# Estimates from a network trained on simulations for real and hypothetical materials (not calculations)

ML-DFT (r2SCAN) predicts that a neutral vacant S site in ZnPt2S3 in P-3m1 (S-rich) has a formation energy of 2.52 eV. ML-DFT (r2SCAN) predicts that a neutral vacant Si site in YRuSi3 in Pm-3m (Si-rich) has a formation energy of 0.55 eV.